monoclinic Tl2CoF4 [C2/m], T/K = 300
functional: ML-r2SCAN+U
isotopically pure lattice thermal conductivity: 0.95 W/(m K)

Pd [Fm-3m], dilute Ba solute
functional: ML-r²SCAN
heat of solution from its element: 0.56 eV

non-crystalline Zr–Si–P–O (15.6 at.% Zr, 11.7 at.% Si, 5.2 at.% P and 67.5 at.% O)
functional: ML-r2SCAN with HSE06's shift
remark: a learned potential made the glass; this method failed a lab check
predicted Tauc gap: 5.60 eV

tetragonal CdZnAsI [I41/a]
functional: ML-HSE06
predicted band gap: 2.06 eV

tetragonal Sr6Bi14Pd [I4/mmm]
functional: ML-r2SCAN+rVV10
formation energy: -0.58 eV per atom

CaTiO3/YInO3 heterojunction (substrate: KTaO3(001))
functional: an ML model of a dielectric-dependent hybrid with spin–orbit coupling
remark: this method failed a lab check
electron barrier from the first layer into the second: 1.21 eV

triclinic Li3In2GaSn3Se12 [P-1]
functional: ML-r2SCAN+rVV10
electron effective mass: 0.35 electron masses

amorphous Sb76La24 oxide
functional: ML-r²SCAN
remark: a learned potential made the glass
predicted gap with tail states: 2.78 eV

(010)-oriented orthorhombic TaCoSi2 surface [Pnma]
functional: ML-r²SCAN
surface energy: 2.27 J/m²

SrGeO3/KTaO3 heterojunction (substrate: SrHf0.75Ti0.25O3(001))
functional: an ML model of a dielectric-dependent hybrid with spin–orbit coupling
remark: this method failed a lab check
hole barrier from the first layer into the second: 0.36 eV

non-crystalline Al–Si–Sc–Mg–O–N (18.8 at.% Al, 13.7 at.% Si, 4.7 at.% Sc, 2 at.% Mg, 52.9 at.% O and 7.9 at.% N)
functional: an ML model of a learned potential
density: 2.85 g/cm³

non-crystalline Te–Nb–O (28.4 at.% Te, 4.2 at.% Nb and 67.4 at.% O)
functional: ML-r2SCAN+rVV10
remark: a learned potential made the glass
formation energy: -1.34 eV/atom

monoclinic Rh2CoF8 [C2/m]
functional: ML-r2SCAN+U
hole mass: 9.8 m_e

crystalline AuRu gate on a-ZrO2, interfacial oxygen 2 nm⁻²
functional: ML-r²SCAN
remark: a learned potential made the glass
unrelaxed work of separation: 1.76 J/m²

Zn-doped Ru at 550 K
functional: ML-r²SCAN
free energy of segregation to grain boundaries: -0.47 eV

orthorhombic Sr2ScGaO5 [Ima2], substitutional Sm impurity at the Sr site (Sm_Sr)
functional: ML-r2SCAN with HSE06 band edges
remark: further charges may be stable; 4f levels left out
transition level above valence band (+1/0): 4.19 eV